Estimated by a model fitted to DFT

formula & symmetry & system & method & remark & result \\
\hline
baddeleyite (zirconium(IV) oxide) & - & complex of a Cu interstitial and Ba substituting for Zr (Cu_i–Ba_Zr) & ML-HSE06 & shallow levels aren't counted & (1+/2+) thermodynamic transition level above the valence band edge 1.14 eV \\
CuAu-I ordered In0.5Ga0.5As & - & complex of Sn substituting for Ga and Nb substituting for Ga (Sn_Ga–Nb_Ga), an ordered alloy & surrogate HSE06 & - & complex binding energy (energy released on pairing) for Fermi level at the conduction band minimum 0.07 eV \\
ordered Hf0.5Zr0.5O2 & #7 & complex of Sr substituting for Hf and Li substituting for Zr (Sr_Hf–Li_Zr), an ordered alloy & estimated HSE06 & - & complex binding energy (energy released on pairing) for neutral defects 1.65 eV \\
HfO2 & Pca21 & P migration by the interstitial mechanism, polar orthorhombic, charge +3 & estimated r2SCAN & - & migration barrier 1.35 eV \\
magnesium monoxide & #225 & complex of Ti substituting for Mg and As substituting for O (Ti_Mg–As_O) & ML-HSE06 & - & complex binding energy (energy released on pairing) for As_O^{••} + Ti_Mg^{••} -> (As_O–Ti_Mg)^{••••} -0.91 eV \\
4H-carborundum & - & complex of a C vacancy and Pd substituting for C (V_C–Pd_C) & surrogate HSE06 & - & complex binding energy (energy released on pairing) for Pd_C^{×} + V_C^{••} -> (Pd_C–V_C)^{••} 1.88 eV \\
diamond-cubic germanium & - & interstitial C (C_i) diffusion, 2- charge state & ML-r2SCAN & - & migration barrier 0.62 eV \\
zircon (ZrSiO4) & - & complex of Mg substituting for Si and La substituting for Si (Mg_Si–La_Si) & ML-HSE06 & shallow levels aren't counted & (0/1+) thermodynamic transition level above the valence band edge 1.16 eV \\
bixbyite diindium trioxide & - & complex of Sc substituting for In and Mg substituting for In (Sc_In–Mg_In) & surrogate HSE06 & - & complex binding energy (energy released on pairing) for Mg_In′ + Sc_In^{×} -> (Mg_In–Sc_In)′ 0.01 eV \\
bixbyite scandium sesquioxide & - & interstitial As (As_i) diffusion, 1- charge state & surrogate r2SCAN & - & migration barrier 1.21 eV \\
diamond cubic elemental silicon & #227 & complex of a Cu interstitial and a Cl interstitial (Cu_i–Cl_i) & surrogate HSE06 & - & complex binding energy (energy released on pairing) for neutral defects 0.88 eV \\
molybdenite (moly disulfide) & #194 & complex of Zn substituting for Mo and In substituting for Mo (Zn_Mo–In_Mo) & ML-estimated HSE06 & - & complex binding energy (energy released on pairing) for In_Mo′ + Zn_Mo^{×} + h⁺ -> (In_Mo–Zn_Mo)^{×} 0.48 eV \\
h-BN & P63/mmc & Ca on B's site next to Mn on B's site & estimated HSE06 & - & complex binding energy (energy released on pairing) for Ca_B′ + Mn_B^{×} -> (Ca_B–Mn_B)′ 0.84 eV \\
wurtzite GaN & P63mc & Fe on Ga's site next to interstitial Cu & estimated HSE06 & - & complex binding energy (energy released on pairing) for Fe_Ga^{×} + Cu_i^{••} -> (Fe_Ga–Cu_i)^{••} 0.41 eV \\
TiN & Fm-3m & I migration by the vacancy mechanism, rock-salt, on Ti's site, paired with a vacancy of Ti & estimated r2SCAN & - & migration barrier 4.19 eV \\
ZB gallium monoarsenide & - & complex of a Mn interstitial and a Cl interstitial (Mn_i–Cl_i) & estimated HSE06 & - & complex binding energy (energy released on pairing) for Fermi level at the conduction band minimum 0.54 eV \\
GaP & F-43m & Bi migration by the interstitial mechanism, zinc-blende, charge -1 & surrogate HSE06 & - & migration barrier 1.1 eV \\
theta-aluminum(III) oxide & - & complex of Sr substituting for Al and S substituting for O (Sr_Al–S_O) & ML-estimated HSE06 & - & complex binding energy (energy released on pairing) for S_O^{••} + Sr_Al^{×} -> (S_O–Sr_Al)^{••} 2.25 eV \\
zinc-blende boron monoarsenide & - & interstitial Be (Be_i) diffusion, 2+ charge state & ML-r2SCAN & - & migration barrier 1.14 eV \\
carbon & #227 & complex of a substitutional Zn dopant and a substitutional As dopant (Zn_C–As_C) & estimated HSE06 & - & complex binding energy (energy released on pairing) for As_C^{•} + Zn_C^{×} -> (As_C–Zn_C)^{•} 1.83 eV \\
sinoite (disilicon dinitride oxide) & - & complex of Ga substituting for N and C substituting for N (Ga_N–C_N) & surrogate HSE06 & shallow levels aren't counted & (2−/1−) thermodynamic transition level above the valence band edge 5.04 eV \\
hexagonal lanthanum sesquioxide & #164 & complex of Zr substituting for La and P substituting for La (Zr_La–P_La) & ML-HSE06 & shallow levels aren't counted & (1−/1+) thermodynamic transition level above the valence band edge 4.25 eV \\
zincite (zinc monoxide) & - & complex of N substituting for O and La substituting for Zn (N_O–La_Zn) & ML-predicted HSE06 & shallow levels aren't counted & (0/1+) thermodynamic transition level above the valence band edge 0.91 eV \\
indium gallium zinc oxide & #10 & complex of a F interstitial and Si substituting for In (F_i–Si_In), an ordered alloy & surrogate HSE06 & shallow levels aren't counted & (0/1+) thermodynamic transition level above the valence band edge 0.77 eV \\
wurtzite beryllium monoxide & - & O-vacancy-assisted migration of O-site Ga, 1+ charge state & surrogate r2SCAN & - & migration barrier 3.76 eV \\
argutite (germanium(IV) oxide) & - & complex of a Na interstitial and Si substituting for Ge (Na_i–Si_Ge) & ML-HSE06 & - & complex binding energy (energy released on pairing) for neutral defects 0.09 eV \\
α-quartz silicon(IV) oxide & - & complex of an O interstitial and F substituting for O (O_i–F_O) & estimated HSE06 & shallow levels aren't counted & (1−/0) thermodynamic transition level above the valence band edge 2.4 eV \\
β-gallium sesquioxide & #12 & complex of a K interstitial and N substituting for O (K_i–N_O) & ML-predicted HSE06 & shallow levels aren't counted & (0/1+) thermodynamic transition level above the valence band edge 1.93 eV \\
rutile tin(IV) oxide & - & interstitial Fe (Fe_i) diffusion, neutral charge state & surrogate HSE06 & - & migration barrier 0.4 eV \\
hafnium(IV) silicate & #141 & complex of Ge substituting for Hf and C substituting for Si (Ge_Hf–C_Si) & surrogate HSE06 & shallow levels aren't counted & (0/1+) thermodynamic transition level above the valence band edge 1 eV \\
fluorite-type calcium difluoride & - & Ca-vacancy-assisted migration of Ca-site Zr, neutral charge state & estimated r2SCAN & - & migration barrier 2.95 eV \\
wurtzite aluminium nitride & #186 & complex of an Al vacancy and Cl substituting for N (V_Al–Cl_N) & ML-HSE06 & - & complex binding energy (energy released on pairing) for Cl_N^{••} + V_Al′ -> (Cl_N–V_Al)^{•} 3.56 eV \\